Learned estimates of DFT results for known or invented materials (not first-principles results):

When Si4CN4 (space group Pna21) (at T = 300 K) is calculated with ML-DFT-r2SCAN, the lattice thermal diffusivity is 70 mm²/s.
When Eu2BN2At (space group R-3m) is calculated with ML-DFT-r2SCAN, the distance to the next valence band of its spin is 0.000 eV.